a-Si0.56Al0.21Zr0.13Ba0.1Ox was studied in ML-r2SCAN+rVV10 (remark: a learned potential made the glass), where its Young's modulus equals 72 GPa.
a-Ta0.84Ti0.08Bi0.08Ox was studied in ML-r2SCAN+rVV10 (remark: a learned potential made the glass), where its Young's modulus equals 89 GPa.
Within ML-r2SCAN+rVV10, amorphous Al92Fe8 oxide (remark: a learned potential made the glass) is found to have a Young's modulus of 159 GPa.
Within ML-r2SCAN+rVV10, amorphous Sb57Ge14Se20Te9 (remark: a learned potential made the glass) is found to have a Young's modulus of 29.1 GPa.
a-Ta0.37Ga0.26Ge0.21Ba0.16Ox was studied in ML-r2SCAN+rVV10 (remark: a learned potential made the glass), where its Young's modulus equals 73 GPa.
Within ML-r2SCAN+rVV10, a-Zr0.84Ti0.08La0.08Ox (remark: a learned potential made the glass) is found to have a Young's modulus of 133 GPa.
Within ML-r2SCAN meta-GGA, W0.59Si0.26Nb0.15 metallic glass (remark: a learned potential made the glass; the modulus is about 15% above a fully relaxed glass's) is found to have a Young's modulus of 221 GPa.
Within ML-r2SCAN+rVV10, a-GaAlOx (Ga:Al = 66:34) (remark: a learned potential made the glass) is found to have a Young's modulus of 129 GPa.
a-Zr0.55Si0.18Nb0.17Al0.1Ox was studied in ML-r2SCAN+rVV10 (remark: a learned potential made the glass), where its Young's modulus equals 112 GPa.
Within ML-r2SCAN+rVV10, amorphous In71Zn24Sb5 oxide (remark: a learned potential made the glass) is found to have a Young's modulus of 106 GPa.
Within ML-r2SCAN+rVV10, amorphous C64Zr36 oxynitride with 48% N (remark: a learned potential made the glass) is found to have a Young's modulus of 98 GPa.
Within ML-r2SCAN+rVV10, a-As0.55Te0.45 (remark: a learned potential made the glass) is found to have a Young's modulus of 20.7 GPa.
a-Te0.43Hf0.3As0.22Sb0.05 was studied in ML-r2SCAN+rVV10 (remark: a learned potential made the glass), where its Young's modulus equals 38.3 GPa.
amorphous Si49B22Al15La14 oxide was studied in ML-r2SCAN+rVV10 (remark: a learned potential made the glass), where its Young's modulus equals 61 GPa.
Within ML-r2SCAN+rVV10, a-Si0.4La0.25Zr0.22Ti0.13Ox (remark: a learned potential made the glass) is found to have a Young's modulus of 87 GPa.
Within ML-r2SCAN+rVV10, amorphous Si37B32Mg23Zn8 oxide (remark: a learned potential made the glass) is found to have a Young's modulus of 65 GPa.
molybdenum-scandium metallic glass (80 at.% Mo and 20 at.% Sc) was studied in ML-r2SCAN meta-GGA (remark: a learned potential made the glass; the modulus is about 15% above a fully relaxed glass's), where its Young's modulus equals 120 GPa.
amorphous zirconium hafnium barium oxynitride (Zr0.58Hf0.35Ba0.07O0.772N0.772) was studied in ML-r2SCAN+rVV10 (remark: a learned potential made the glass), where its Young's modulus equals 137 GPa.
Within ML-r2SCAN+rVV10, a-Mg0.68Ge0.25Si0.07Ox (remark: a learned potential made the glass) is found to have a Young's modulus of 111 GPa.
a-B0.77Zn0.12In0.07Zr0.04Ox was studied in ML-r2SCAN+rVV10 (remark: a learned potential made the glass), where its Young's modulus equals 51.3 GPa.
Within ML-r2SCAN+rVV10, amorphous In oxide (remark: a learned potential made the glass) is found to have a Young's modulus of 109 GPa.
Within ML-r2SCAN+rVV10, amorphous silicon aluminum oxynitride (Si0.79Al0.21O0.421N0.983) (remark: a learned potential made the glass) is found to have a Young's modulus of 207 GPa.
Within ML-r2SCAN+rVV10, a-YAlOx (Y:Al = 95:5) (remark: a learned potential made the glass) is found to have a Young's modulus of 112 GPa.
Within ML-r2SCAN+rVV10, a-Si0.73Ga0.12Mg0.08W0.07Ox (remark: a learned potential made the glass) is found to have a Young's modulus of 62 GPa.
Within ML-r2SCAN+rVV10, amorphous Sr42Si33Pt15Y10 oxide (remark: a learned potential made the glass) is found to have a Young's modulus of 65 GPa.
amorphous Si49C25B15N11 at 2.307 g/cm³ was studied in ML-r2SCAN+rVV10 (remark: a learned potential made the glass), where its Young's modulus equals 159 GPa.
a-Si0.49Al0.29Sr0.22Ox was studied in ML-r2SCAN+rVV10 (remark: a learned potential made the glass), where its Young's modulus equals 72 GPa.
a-Ni0.53Pd0.23N0.17Ti0.07 was studied in ML-r2SCAN meta-GGA (remark: a learned potential made the glass; the modulus is about 15% above a fully relaxed glass's), where its Young's modulus equals 107 GPa.
amorphous Ge30Se60Te10 was studied in ML-r2SCAN+rVV10 (remark: a learned potential made the glass), where its Young's modulus equals 15.3 GPa.
amorphous hafnium phosphorus silicon oxynitride (Hf0.86P0.1Si0.04O0.82N0.82) was studied in ML-r2SCAN+rVV10 (remark: a learned potential made the glass), where its Young's modulus equals 160 GPa.
Within ML-r2SCAN+rVV10, a-Se0.48As0.2Te0.2Ge0.12 (remark: a learned potential made the glass) is found to have a Young's modulus of 15.7 GPa.
Within ML-r2SCAN+rVV10, amorphous Ti71Nb23Bi6 oxide (remark: a learned potential made the glass) is found to have a Young's modulus of 106 GPa.